# Neural-network predictions for possibly hypothetical materials (not first-principles results)

We ran ML-DFT (r2SCAN) on rhombohedral Cu₂FrO₄ (R3m) and found that its enthalpy of formation is -0.71 eV/atom.
When Fm-3m Na2Se(111) on Fd-3m MgAl2O4(100) is calculated with ML-r2SCAN+rVV10 with HSE06 band edges, the VBO (Na₂Se relative to MgAl₂O₄) is 2.62 eV.
When an In substitutional on Mg in cubic Mg₂Ge (Fm3̄m) is calculated with ML-r2SCAN with HSE06 band edges (remark: further charges may be stable), the acceptor level (0/-1) above E_v is 0.61 eV.
When the interface of β-Al₀.₂₅In₀.₂₅Ga₁.₅O₃ with β-(In₀.₁₂₅Ga₀.₈₇₅)₂O₃, strained to β-Al₁.₂₅In₀.₂₅Ga₀.₅O₃ (2̄01) is calculated with an ML model of a dielectric-dependent hybrid + SOC (remark: this method failed a lab check), the VBO (β-Al₀.₂₅In₀.₂₅Ga₁.₅O₃ relative to β-In₀.₂₅Ga₁.₇₅O₃) is -0.03 eV.
When a crystalline W₃Ag electrode on a-Al₂O₃ is calculated with ML-DFT (r2SCAN) (remark: a learned potential made the glass), the rigid work of separation is 2.17 J/m2.
We ran ML-DFT (r2SCAN) on SrNiAs (P-6m2) and found that its Drude plasma energy ħΩ_p is 4.40 eV.
We ran ML-DFT (r2SCAN) on a (011) slab of orthorhombic ZnGa₂S₄ (Imma) and found that its E_vac − E_VBM is 6.05 eV.
We ran ML-r2SCAN+rVV10 with HSE06 band edges on a face-centered cubic Ag(110) contact to scheelite CaWO₄(101) (remark: this method failed a lab check) and found that its n-type barrier height is 1.81 eV.
We ran ML-DFT (r2SCAN) on NaW2PmO8 (P1) and found that its enthalpy of formation is -2.73 eV/atom.
We ran ML-DFT (r2SCAN) on a largely disordered AlIr electrode on a-ZrO₂ (remark: a learned potential made the glass) and found that its rigid work of separation is 3.27 J/m2.
We ran ML-HSE06 + SOC on the interface of Ge with SiGe (Ge content 62.5%), strained to InP (001) (remark: this method failed a lab check) and found that its CBO (Si₀.₃₇₅Ge₀.₆₂₅ relative to Ge) is -0.04 eV.
When an a-Sr₀.₇Si₀.₃O₁.₃/monolayer WS₂ stack is calculated with ML-r2SCAN with hybrid band edges (remark: a learned potential made the glass; this method failed a lab check), the CBO (Sr₀.₇Si₀.₃O₁.₃ relative to WS₂) is 3.32 eV.
We ran ML-r2SCAN with HSE06 band edges on Au₃Zn in contact with 4H-SiC(0001) (remark: this method failed a lab check) and found that its n-type barrier height is 1.63 eV.
We ran ML-r2SCAN+rVV10 on amorphous In83Sn17 oxide (remark: a learned potential made the glass) and found that its formation energy per atom is -1.77 eV/atom.
When a (011) slab of monoclinic RhAuBi₄ (C2/c) is calculated with ML-RPBE, the E_ad of H using RPBE is 0.26 eV.
When tetragonal ThTi₂Se (P4/mmm) is calculated with ML-DFT (r2SCAN), the bulk modulus is 98 GPa.
We ran an ML model of a dielectric-dependent hybrid + SOC on the interface of Ba₀.₅Sr₀.₅HfO₃ with La₀.₅Y₀.₅ScO₃, strained to NdScO₃ (001) (remark: this method failed a lab check) and found that its CBO (La₀.₅Y₀.₅ScO₃ relative to Ba₀.₅Sr₀.₅HfO₃) is 0.79 eV.
When LiSrPO4 (P61) is calculated with ML-r2SCANh, the ε_∞ is 2.57.
We ran ML-r2SCAN with HSE06 band edges on La on Ba's site in BaSrAg2Te2F2 (P4mm) (in the growth that favours it most) (remark: further charges may be stable) and found that its E_form (E_F at midgap) is 0.69 eV.
We ran ML-hybrid DFT (HSE06) on orthorhombic CsAl₃GeSb₂ (Ama2) and found that its estimated band gap is 0.34 eV.
We ran ML-DFT (r2SCAN) on Fe₃Si in contact with 3C-SiC(110) and found that its interface energy is 3.09 J/m2.
We ran an ML model of the study of adsorption in HSE06 (starting from r2SCAN+rVV10's structures) on the (112) surface of CrAsO4 (Cmcm) and found that its ΔE_O* (HSE06) is 2.52 eV.
When tetragonal Ni₃Mo₅As₃Pd₃Pt₃ (P4/mmm) is calculated with ML-DFT (r2SCAN), the enthalpy of formation is -0.23 eV/atom.
When orthorhombic CdMnBr₄ (P2₁2₁2) is calculated with ML-r2SCAN+U+rVV10 and HSE06, the static dielectric constant ε_0 is 7.8.